Estimates for ideal, clean interfaces

We ran ML-predicted r2SCAN+rVV10 on P63/mmc molybdenum disulfide (0001) deposited on R-3m Ba3P2O8(0001) and found that its interface separation energy is 0.29 J/m2.
When Fm-3m tantalum nitride (100) deposited on R-3m NaRhO2(10-14) is calculated with ML-predicted r2SCAN+rVV10 (remark: this method failed a lab check: work of separation), the interface separation energy is 2.9 J/m2.
When R-3m bismuth(01-15) deposited on Fm-3m lanthanum dihydride (110) is calculated with ML-predicted r2SCAN+rVV10, the interface separation energy is 1.2 J/m2.
When Pm-3m TbHg(110) on P63/mmc Cr2AlC(0001) is calculated with ML-predicted r2SCAN+rVV10, the interface separation energy is 3.37 J/m2.
We ran ML-predicted r2SCAN+rVV10 on P-6m2 LiPd(10-10) deposited on Pm-3m TbMg(110) and found that its interface separation energy is 2.92 J/m2.
We ran ML-predicted r2SCAN+rVV10 on P-3m1 platinum disulfide (0001) deposited on F-43m gallium nitride (110) and found that its interface separation energy is 0.54 J/m2.
We ran ML-predicted r2SCAN+rVV10 on Pm-3m iron rhodium (111) deposited on P63/mmc ruthenium(0001) and found that its interface separation energy is 4.23 J/m2.
When P63/mmc Ti2AlN(0001) deposited on I4/mmm zirconium trialuminide (101) is calculated with ML-predicted r2SCAN+rVV10, the interface separation energy is 3.74 J/m2.
We ran ML-predicted r2SCAN+rVV10 on Pm-3m TbHg(100) on Fm-3m Al(110) and found that its interface separation energy is 2.53 J/m2.
When Pm-3m CuAu3(111) on P4mm BaTiO3(100) is calculated with ML-predicted r2SCAN+rVV10 (remark: this method failed a lab check: work of separation), the interface separation energy is 0.9 J/m2.
We ran ML-predicted r2SCAN+rVV10 on R-3c titanium(III) oxide (11-20) deposited on Cmcm YGe(010) and found that its interface separation energy is 1.49 J/m2.
We ran ML-predicted r2SCAN+rVV10 on strontium(001)/tantalum disilicide (10−11) (remark: this method has passed no lab check, and failed one on pairs that react) and found that its work of interfacial separation per unit area is 1.89 J/m2.
When Fd-3m Bi2Ru2O7(100) on P4/mbm RbAlF4(001) is calculated with ML-predicted r2SCAN+rVV10 (remark: this method failed a lab check: work of separation), the interface separation energy is 0.72 J/m2.
We ran ML-predicted r2SCAN+rVV10 on P-3m1 silver subfluoride (10-10) deposited on I4/mmm molybdenum disilicide (001) and found that its interface separation energy is 2.33 J/m2.
We ran ML-predicted r2SCAN+rVV10 on Fm-3m Co2FeAl(111) deposited on Fm-3m Co2MnSi(111) and found that its interface separation energy is 6.35 J/m2.
We ran ML-predicted r2SCAN+rVV10 on Pm-3m HoHg(100) on P63/mmc Tm(10-11) and found that its interface separation energy is 2.58 J/m2.
We ran ML-predicted r2SCAN+rVV10 on P6/mmm YGa2(10-11) deposited on P4/nmm TaMoN(001) and found that its interface separation energy is 1.46 J/m2.
We ran ML-predicted r2SCAN+rVV10 on P6222 TaGe2(0001) on Pm-3m Ni3Si(100) and found that its interface separation energy is 4.62 J/m2.
We ran ML-predicted r2SCAN+rVV10 on Fm-3m scandium monoselenide (100) deposited on Fm-3m germanium telluride (100) (remark: this method failed a lab check: work of separation) and found that its interface separation energy is 0.79 J/m2.
We ran ML-predicted r2SCAN+rVV10 on P4/mmm TiAlN2(001) [rock salt (100)] deposited on Pm-3m niobium monoxide (110) and found that its interface separation energy is 2.08 J/m2.
We ran ML-predicted r2SCAN+rVV10 on Fdd2 Y3Ge5(001) deposited on P21/c neodymium disulfide (100) (remark: this method failed a lab check: work of separation) and found that its interface separation energy is 1.02 J/m2.
When Fe(110) on Ti-ended TiB2(0001) (aluminium diboride structure) is calculated with ML-predicted r2SCAN+rVV10 (remark: this method has passed no lab check, and failed one on pairs that react), the work of interfacial separation per unit area is 5.2 J/m2.
We ran ML-predicted r2SCAN+rVV10 on F-43m aluminum arsenide (110) deposited on P4/nmm lanthanum oxyfluoride (100) and found that its interface separation energy is 1.85 J/m2.
When P21/c lanthanum tantalate (100) deposited on P-3m1 Ag2BaS2(0001) is calculated with ML-predicted r2SCAN+rVV10, the interface separation energy is 0.8 J/m2.
We ran ML-predicted r2SCAN+rVV10 on nickel(001)/titanium monosilicide (210) (remark: this method has passed no lab check, and failed one on pairs that react) and found that its work of interfacial separation per unit area is 4.59 J/m2.
We ran ML-predicted r2SCAN+rVV10 on Cmcm Nb2B3(010) deposited on P6422 tantalum disilicide (10-10) and found that its interface separation energy is 3.97 J/m2.
We ran ML-predicted r2SCAN+rVV10 on Pm-3m TaIr3(110) on Fm-3m PtIn2(111) and found that its interface separation energy is 3.5 J/m2.
When R-3m sodium lutetium sulfide (10-14) deposited on F-43m gallium antimonide (100) is calculated with ML-predicted r2SCAN+rVV10, the interface separation energy is 0.45 J/m2.
We ran ML-predicted r2SCAN+rVV10 on P63/mmc NiSb(10-10) on P4/nmm NdOBr(001) (remark: this method failed a lab check: work of separation) and found that its interface separation energy is 0.23 J/m2.
We ran ML-predicted r2SCAN+rVV10 on P6/mmm LaCu2(0001) deposited on Pm-3n niobium-germanium(111) and found that its interface separation energy is 3.89 J/m2.
We ran ML-predicted r2SCAN+rVV10 on R-3m B13C2(01-12) deposited on Fm-3m iridium(100) and found that its interface separation energy is 5.59 J/m2.
When Fm-3m titanium nitride (100) deposited on Pm-3m scandium trialuminide (110) is calculated with ML-predicted r2SCAN+rVV10, the interface separation energy is 1.93 J/m2.